ML estimates for real and hypothetical materials (not calculations).

According to ML-HSE06, the AgYCaSe2S(011) surface [Cmcm, No. 63] (from the bulk band edges) has an E_vac − E_VBM of 6.08 eV.
According to ML-r2SCAN+rVV10, Th3Na2Te6 [C2/m, No. 12] has an enthalpy of formation of -1.36 eV atom⁻¹.
At the ML-G0W0 with spin-orbit coupling level, Ag3Y6Na3Te14S10 [P21, No. 4] shows an estimated bandgap of 0.90 eV.
According to ML-r2SCAN, Ba in dilute solid solution in Sc (scandium) [P6/mmm, No. 191] has a heat of solution ΔH_sol from the pure element of 1.97 eV.
At the ML-r2SCAN level, glassy TiGeYOxNy (Ti:Ge:Y = 41:31:28, O:N = 77:23) (remark: a learned potential made the glass) shows an estimated electronic band gap taking tail states into account of 2.57 eV.
According to ML-r2SCAN, glassy C-H-N-Si (32 at.% H, 20 at.% N and 10 at.% Si, balance C, ρ = 2.577 g/cm³) (remark: a learned potential made the glass) has a DC dielectric constant of 7.50.
According to ML-r2SCAN, the Mg impurity in Ag at T = 550 K has a ΔG_seg at grain boundaries of -0.14 eV.
According to ML-r2SCAN, CuCd2InS4 [I-42m] (at 300 K) has a lattice thermal conductivity κl in the absence of isotopic disorder of 7.8 W/m-K.